Output of a DFT surrogate (not first-principles results):

When the interface of β-Al0.5In0.25Ga1.25O3 with β-AlGa0.5In0.5O3, pseudomorphic on β-In0.5Ga1.5O3(001) is calculated with an ML model of a dielectric-dependent hybrid with spin–orbit coupling (remark: this method failed a lab check), the hole barrier from the first layer into the second is 0.17 eV.

When the interface of Pb0.5Ba0.5SnO3 with Pb0.5Sr0.5ZrO3, pseudomorphic on SrTiO3(001) is calculated with an ML model of a dielectric-dependent hybrid with spin–orbit coupling (remark: this method failed a lab check), the hole barrier from the first layer into the second is -0.85 eV.

When the interface of K0.5Na0.5Ta0.5Sb0.5O3 with BaTi0.75Sn0.25O3, pseudomorphic on Ba0.5Pb0.5HfO3(001) is calculated with an ML model of a dielectric-dependent hybrid with spin–orbit coupling (remark: this method failed a lab check), the hole barrier from the first layer into the second is -0.33 eV.

We ran an ML model of a dielectric-dependent hybrid with spin–orbit coupling on the interface of YLu0.75Al0.25O3 with Ba0.5Ca0.5Hf0.5Ti0.5O3, pseudomorphic on Sr0.5Ca0.5TiO3(001) (remark: this method failed a lab check) and found that its hole barrier from the first layer into the second is 0.73 eV.

We ran an ML model of a dielectric-dependent hybrid with spin–orbit coupling on the interface of SrSnO3 with BaGe0.5Sn0.5O3, pseudomorphic on LaInO3(001) (remark: this method failed a lab check) and found that its hole barrier from the first layer into the second is -0.53 eV.

When the interface of SrSnO3 with Sr0.5Ba0.5ZrO3, pseudomorphic on NdScO3(001) is calculated with an ML model of a dielectric-dependent hybrid with spin–orbit coupling (remark: this method failed a lab check), the hole barrier from the first layer into the second is -0.20 eV.

We ran an ML model of a dielectric-dependent hybrid with spin–orbit coupling on the interface of KTaO3 with AgTaO3, pseudomorphic on Sr0.5Pb0.5Zr0.25Sn0.75O3(001) (remark: this method failed a lab check) and found that its hole barrier from the first layer into the second is -0.47 eV.

When the interface of NaNb0.5Ta0.5O3 with Na0.5K0.5NbO3, pseudomorphic on Ba0.5Pb0.5Hf0.75Sn0.25O3(001) is calculated with an ML model of a dielectric-dependent hybrid with spin–orbit coupling (remark: this method failed a lab check), the hole barrier from the first layer into the second is -0.04 eV.

We ran an ML model of a dielectric-dependent hybrid with spin–orbit coupling on Sr0.5Ca0.5SnO3/SrZr0.25Ti0.75O3 on Ba0.5Pb0.5HfO3(001) (remark: this method failed a lab check) and found that its hole barrier from the first layer into the second is -0.80 eV.

When the interface of Ag0.5K0.5NbO3 with SrGe0.25Zr0.75O3, pseudomorphic on KTaO3(001) is calculated with an ML model of a dielectric-dependent hybrid with spin–orbit coupling (remark: this method failed a lab check), the hole barrier from the first layer into the second is 0.73 eV.

We ran an ML model of a dielectric-dependent hybrid with spin–orbit coupling on the interface of KNbO3 with PbTiO3, pseudomorphic on Sr0.5Pb0.5Zr0.25Ge0.75O3(001) (remark: this method failed a lab check) and found that its hole barrier from the first layer into the second is -1.11 eV.

We ran an ML model of a dielectric-dependent hybrid with spin–orbit coupling on the interface of BiYO3 with Pb0.5Sr0.5ZrO3, pseudomorphic on PrScO3(001) (remark: this method failed a lab check) and found that its hole barrier from the first layer into the second is 0.15 eV.

We ran an ML model of a dielectric-dependent hybrid with spin–orbit coupling on β-Al1.25In0.5Ga0.25O3/β-AlIn0.25Ga0.75O3 on β-Al0.5Ga1.5O3(001) (remark: this method failed a lab check) and found that its hole barrier from the first layer into the second is 0.08 eV.

When the interface of BaSnO3 with BaTi0.75Sn0.25O3, pseudomorphic on Ca0.5Pb0.5Hf0.25Sn0.75O3(001) is calculated with an ML model of a dielectric-dependent hybrid with spin–orbit coupling (remark: this method failed a lab check), the hole barrier from the first layer into the second is -0.60 eV.

We ran an ML model of a dielectric-dependent hybrid with spin–orbit coupling on the interface of Ca0.5Ba0.5HfO3 with SrSnO3, pseudomorphic on BaSnO3(001) (remark: this method failed a lab check) and found that its hole barrier from the first layer into the second is 0.11 eV.

We ran an ML model of a dielectric-dependent hybrid with spin–orbit coupling on SrZrO3/SrTi0.75Ge0.25O3 on Sr0.5Ca0.5SnO3(001) (remark: this method failed a lab check) and found that its hole barrier from the first layer into the second is -0.75 eV.